All results below come from a machine-learned surrogate that estimates what the named method would give; none is a calculation or measurement. Some random noise has been added.

What does ML-predicted HSE06 give for the binding energy of the added interstitial of the defect in germanium made by adding a single Au interstitial to a vacant site bordered by two Te in substitutional positions (remark: all defects neutral)? about 3.10 eV.
Within ML-predicted r2SCAN, the segregation energy (dopant energy at the best interface site minus that inside the semiconductor) for Sn on the Si sublattice at the VRh3 (relaxed from COD 1523066)/Si(111) interface (remark: an idealized interface) comes to -0.20 eV.
The ML-predicted r2SCAN+rVV10 number for the work of separation of CuZn(110)/rhombohedral MoB2-type MoB2(01-12) with an amount of H equivalent to 3/4 ML between film and substrate (remark: this method has passed no lab check, and failed one on pairs that react) is about 1.2 J/m².
In ML-predicted HSE06, the defect-pair binding energy (all species neutral, positive for attraction) associated with a defect pair in germanium with the Mn_i defect next to Na at a site normally held by Ge is 2.0 eV.
The pair binding energy for SiGe containing Sc on the Ge sublattice and one Pt atom in an interstitial position as nearest neighbours (remark: all defects neutral), according to ML-predicted HSE06, is 3.4 eV.
Next is PbF2(110) (fluorite structure) covered first with 0.33 ML of Cl and then with Os(0001) (remark: this method failed a lab check: a work of adhesion's change between two substrates), where ML-predicted r2SCAN+rVV10 puts the relaxed separation work (lower of the values for leaving the impurity on the film or on the substrate) at about 0.5 J/m².
For reference, the ML-predicted HSE06 sequential binding energy (energy with which the preformed neutral cluster holds one further neutral interstitial) for Li at an interstitial site held at a single Ga3V defect in germanium is 0.9 eV.
The ML-predicted HSE06 value of the binding energy (cost of moving the two defects far apart, all species neutral) for a defect pair in BN (P63/mmc) with Na substituting for B next to H substituting for N is about 5.68 eV.
For the best-site segregation energy (interface minus semiconductor interior) for one Hf atom in an interstitial position in the interfacial region of TaPd3/Ge(001) (remark: an idealized interface), the ML-predicted r2SCAN value is about -2.2 eV.
With exchange and correlation described by ML-predicted r2SCAN, the dopant segregation energy for substitutional P on the Si site at the buried interface of Yb3Ge5-covered Si(111) (remark: an idealized interface) is about -0.82 eV.
In the case of an interface holding an amount of C equivalent to 1/4 ML between AgMg(110) and aluminium diboride-type ScB2(10-11) (remark: not checked against measurements), the relaxed interfacial work of separation from ML-predicted r2SCAN is about 1.8 J/m2.
The ML-predicted HSE06 number for the neutral complex binding energy of the first-neighbour pair formed by an extra Zn atom between lattice sites and Hf at a site normally held by Ge in SiGe, ordered as zinc blende (the real alloy is random) is about 1.3 eV.
In the case of an extra Na atom between lattice sites in the interfacial region of NbNi3/Si(111) (remark: an idealized interface), the best-site segregation energy from ML-predicted r2SCAN is -2.0 eV.
The predicted binding energy (drop in energy from two distant neutral defects to one neutral pair) for the nearest-neighbour pair of a vacancy left by a missing N atom and an interstitial Na atom in BN (F-43m), using ML-predicted HSE06, is 7.4 eV.
The bulk-to-interface transfer energy (dopant energy at the best interface site minus that in the semiconductor) obtained with ML-predicted r2SCAN for the Sn-on-Si substitution at an interface site in the Nb/SiGe(001) stack (remark: an idealized interface) is -0.4 eV.
